Q: What does ML-r²SCAN+rVV10 give for amorphous Si76Na15Mg9 oxide (remark: a learned potential made the glass)?
A: The density is 2.33 g/cm3.

Task: estimate the ML-r²SCAN+rVV10 result for melt-quenched amorphous Ga–Se (31 at.% Ga and 69 at.% Se) (remark: a learned potential made the glass).
Answer: density 4.58 g/cm3

Q: What does ML-r²SCAN+rVV10 give for amorphous Si55Zn23N22 oxide (remark: a learned potential made the glass)?
A: The density is 3.02 g/cm3.

Task: estimate the ML-r²SCAN+rVV10 result for amorphous S oxynitride with 43% N (remark: a learned potential made the glass).
Answer: density 2.97 g/cm3

Q: What does ML-r²SCAN+rVV10 give for melt-quenched amorphous indium magnesium lanthanum aluminum oxide (Mg/(In+Mg+La+Al) = 0.31, La/(In+Mg+La+Al) = 0.2, Al/(In+Mg+La+Al) = 0.12) (remark: a learned potential made the glass)?
A: The density is 5.41 g/cm3.

Q: What does ML-r²SCAN+rVV10 give for melt-quenched amorphous SiYCaON (30.3 at.% Si, 5.7 at.% Y, 4.9 at.% Ca, 28.9 at.% O and 30.1 at.% N) (remark: a learned potential made the glass)?
A: The density is 3.22 g/cm3.

Q: What does ML-r²SCAN+rVV10 give for amorphous Al73Bi17Sc10 oxynitride with 46% N (remark: a learned potential made the glass)?
A: The density is 4.43 g/cm3.

Q: What does ML-r²SCAN+rVV10 give for amorphous In61As20W13Ge6 oxide (remark: a learned potential made the glass)?
A: The density is 6.26 g/cm3.

Q: What does ML-r²SCAN+rVV10 give for amorphous Hf61B39 oxynitride with 21% N (remark: a learned potential made the glass)?
A: The density is 7.35 g/cm3.

Task: estimate the ML-r²SCAN+rVV10 result for melt-quenched amorphous zinc germanium phosphorus oxide (Ge/(Zn+Ge+P) = 0.25, P/(Zn+Ge+P) = 0.13) (remark: a learned potential made the glass).
Answer: density 4.72 g/cm3

Q: What does ML-r²SCAN+rVV10 give for melt-quenched amorphous titanium zirconium oxide (Ti0.66Zr0.34O2) (remark: a learned potential made the glass)?
A: The density is 4.52 g/cm3.

Q: What does ML-r²SCAN+rVV10 give for melt-quenched amorphous In–Ge–Te (18 at.% In, 21 at.% Ge and 61 at.% Te) (remark: a learned potential made the glass)?
A: The density is 5.62 g/cm3.

Q: What does ML-r²SCAN+rVV10 give for melt-quenched amorphous tungsten hafnium silicon aluminum oxide (Hf/(W+Hf+Si+Al) = 0.33, Si/(W+Hf+Si+Al) = 0.21, Al/(W+Hf+Si+Al) = 0.11) (remark: a learned potential made the glass)?
A: The density is 5.63 g/cm3.

Task: estimate the ML-r²SCAN+rVV10 result for melt-quenched amorphous indium tin tellurium oxide (Sn/(In+Sn+Te) = 0.42, Te/(In+Sn+Te) = 0.09) (remark: a learned potential made the glass).
Answer: density 6.61 g/cm3

Q: What does ML-r²SCAN+rVV10 give for amorphous Ca59B41 oxynitride with 52% N (remark: a learned potential made the glass)?
A: The density is 2.70 g/cm3.

Q: What does ML-r²SCAN+rVV10 give for melt-quenched amorphous tantalum niobium titanium tungsten oxide (Nb/(Ta+Nb+Ti+W) = 0.28, Ti/(Ta+Nb+Ti+W) = 0.21, W/(Ta+Nb+Ti+W) = 0.21) (remark: a learned potential made the glass)?
A: The density is 5.41 g/cm3.

Q: What does ML-r²SCAN+rVV10 give for amorphous La37Hf35Zn28 oxynitride with 10% N (remark: a learned potential made the glass)?
A: The density is 7.33 g/cm3.

Q: What does ML-r²SCAN+rVV10 give for melt-quenched amorphous silicon magnesium oxide (Mg/(Si+Mg) = 0.31) (remark: a learned potential made the glass)?
A: The density is 2.52 g/cm3.

Q: What does ML-r²SCAN+rVV10 give for melt-quenched amorphous silicon aluminum boron oxide (Al/(Si+Al+B) = 0.18, B/(Si+Al+B) = 0.14) (remark: a learned potential made the glass)?
A: The density is 2.23 g/cm3.

Q: What does ML-r2SCAN give for a-Fe–Zr–Si (77 at.% Fe, 9 at.% Zr and 14 at.% Si) (remark: a learned potential made the glass)?
A: The density is 7.11 g/cm3.

Task: estimate the ML-r²SCAN+rVV10 result for amorphous Zn62Ag20Zr18 oxide (remark: a learned potential made the glass).
Answer: density 6.01 g/cm3

Q: What does ML-r²SCAN+rVV10 give for melt-quenched amorphous SiBON (23.3 at.% Si, 19 at.% B, 23.1 at.% O and 34.6 at.% N) (remark: a learned potential made the glass)?
A: The density is 2.44 g/cm3.

Q: What does ML-r²SCAN+rVV10 give for amorphous Ti37Se43Te20 (remark: a learned potential made the glass)?
A: The density is 4.77 g/cm3.

Task: estimate the ML-r²SCAN+rVV10 result for melt-quenched amorphous Sb–Te–Se (19 at.% Sb, 44 at.% Te and 37 at.% Se) (remark: a learned potential made the glass).
Answer: density 5.44 g/cm3

Task: estimate the ML-r²SCAN+rVV10 result for amorphous Ge69Te20Zr11 oxide (remark: a learned potential made the glass).
Answer: density 4.36 g/cm3

Task: estimate the ML-r²SCAN+rVV10 result for melt-quenched amorphous MgBON (29.8 at.% Mg, 19.1 at.% B, 36.3 at.% O and 14.8 at.% N) (remark: a learned potential made the glass).
Answer: density 2.64 g/cm3

Task: estimate the ML-r²SCAN+rVV10 result for melt-quenched amorphous yttrium tantalum boron oxide (Ta/(Y+Ta+B) = 0.34, B/(Y+Ta+B) = 0.11) (remark: a learned potential made the glass).
Answer: density 6.27 g/cm3

Q: What does ML-r²SCAN+rVV10 give for melt-quenched amorphous indium tin tungsten oxide (Sn/(In+Sn+W) = 0.2, W/(In+Sn+W) = 0.11) (remark: a learned potential made the glass)?
A: The density is 6.89 g/cm3.

Task: estimate the ML-r²SCAN+rVV10 result for melt-quenched amorphous As–Se–S (34 at.% As, 45 at.% Se and 21 at.% S) (remark: a learned potential made the glass).
Answer: density 3.96 g/cm3

Q: What does ML-r²SCAN+rVV10 give for melt-quenched amorphous Sb–Te–S (26 at.% Sb, 19 at.% Te and 55 at.% S) (remark: a learned potential made the glass)?
A: The density is 4.25 g/cm3.

Task: estimate the ML-r²SCAN+rVV10 result for melt-quenched amorphous niobium hafnium lanthanum oxide (Hf/(Nb+Hf+La) = 0.23, La/(Nb+Hf+La) = 0.21) (remark: a learned potential made the glass).
Answer: density 5.89 g/cm3

Task: estimate the ML-r²SCAN+rVV10 result for amorphous N54Nb18Sn17In11 oxide (remark: a learned potential made the glass).
Answer: density 4.42 g/cm3